Estimates for ideal, clean interfaces

| Formula | Method | Remark | Work of separation [J/m²] |
|---|---|---|---|
| cubic Yb(100) on a tetragonal Cu₂WS₄(001) substrate | estimated r2SCAN+rVV10 | this method failed a lab check: work of separation | 1.56 |
| hexagonal Co(101̄0) on a cubic NaCl(110) substrate | estimated r2SCAN+rVV10 | this method failed a lab check: work of separation | 0.8 |
| tetragonal V₈N(100) on a hexagonal VB₂(101̄2) substrate | estimated r2SCAN+rVV10 | - | 5.36 |
| cubic InP(110) on a tetragonal ZrO₂(100) substrate | estimated r2SCAN+rVV10 | - | 0.58 |
| rhombohedral PtTe(0001) on a CaCu5-type ThIr₅(0001) substrate | estimated r2SCAN+rVV10 | - | 2.3 |
| hexagonal TiSe(101̄0) on a tetragonal InGaP₂(112) [zincblende (110)] substrate | estimated r2SCAN+rVV10 | this method failed a lab check: work of separation | 0.54 |
| orthorhombic Cu₃Sn(100) on a tetragonal MgF₂(110) substrate | estimated r2SCAN+rVV10 | this method failed a lab check: work of separation | 0.39 |
| V(110) on Ga₂O₃(100) (β-gallia type) | estimated r2SCAN+rVV10 | this method failed a lab check: a work of adhesion's change between two substrates | 2.46 |
| CsCl-type NdCd(110) on a cubic FeRh(111) substrate | estimated r2SCAN+rVV10 | - | 3.02 |
| kagome CoSn(101̄0) on an orthorhombic NiGe(001) substrate | estimated r2SCAN+rVV10 | - | 2.95 |
| Tl(0001) on C40-structured TaSi₂(0001) | estimated r2SCAN+rVV10 | this method has passed no lab check, and failed one on pairs that react | 1.53 |
| hexagonal Cd(101̄0) on a cubic ErSb(100) substrate | estimated r2SCAN+rVV10 | - | 0.94 |